Rough figures, taken from calculations and perturbed at random

When a N-site vacancy complexed with B replacing Al in AlN is calculated with approximate hybrid DFT (HSE06) (remark: B_Al–v_N can rearrange into a lower defect), the E_bind (> 0 is attractive) for B(Al)[0] + V(N)[0] → (B(Al)–V(N))[0] is 0.73 eV.

When C replacing N complexed with As replacing N in GaN is calculated with approximate hybrid DFT (HSE06), the E_bind (> 0 is attractive) for As(N)[+] + C(N)[+] → (As(N)–C(N))[2+] is 1.02 eV.

When the F interstitial complexed with substitutional S in Si is calculated with approximate hybrid DFT (HSE06), the E_bind (> 0 is attractive) for S(Si)[+] + Fᵢ[-] → (S(Si)–Fᵢ)[0] is 1.81 eV.

We ran approximate hybrid DFT (HSE06) on the Cu interstitial complexed with C replacing Si in alpha-quartz SiO₂ (P3₂21) (remark: C_Si–Cu_i can rearrange into a lower defect) and found that its E_bind (> 0 is attractive) for C(Si)[0] + Cuᵢ[0] → (C(Si)–Cuᵢ)[0] is 2.07 eV.

We ran approximate hybrid DFT (HSE06) on substitutional C complexed with substitutional Bi in Ge and found that its E_bind (> 0 is attractive) for Bi(Ge)[+] + C(Ge)[0] + e⁻ → (Bi(Ge)–C(Ge))[0] is 0.37 eV.

We ran approximate hybrid DFT (HSE06) on C on O's site next to F on O's site in bixbyite In2O3 (Ia-3) (remark: C_O–F_O(+7) may not be converged; C_O(+6) may not be converged) and found that its E_bind (> 0 is attractive) for C(O)[6+] + F(O)[+] → (C(O)–F(O))[7+] is -2.01 eV.

We ran approximate hybrid DFT (HSE06) on N on Se's site next to interstitial H in 2H-WSe2 (P63/mmc) and found that its E_bind (> 0 is attractive) for EF = Ev + Eg/2 is 2.2 eV.

When W replacing Mo complexed with Cl replacing S in molybdenite (MoS₂) (P6₃/mmc) is calculated with approximate hybrid DFT (HSE06), the E_bind (> 0 is attractive) for p-type limit, EF = Ev is 0.27 eV.

When a Ga-site vacancy complexed with Si replacing Sb in GaSb is calculated with approximate hybrid DFT (HSE06) (remark: Si_Sb–v_Ga can rearrange into a lower defect), the E_bind (> 0 is attractive) for p-type limit, EF = Ev is 0.6 eV.

When O on C's site next to interstitial N in 4H-SiC (P63mc) is calculated with approximate hybrid DFT (HSE06) (remark: O_C–N_i(+1) can rearrange into a lower defect; O_C–N_i can rearrange into a lower defect; N_i can rearrange into a lower defect), the E_bind (> 0 is attractive) for O(C)[2+] + Nᵢ[-] → (O(C)–Nᵢ)[+] is 3.12 eV.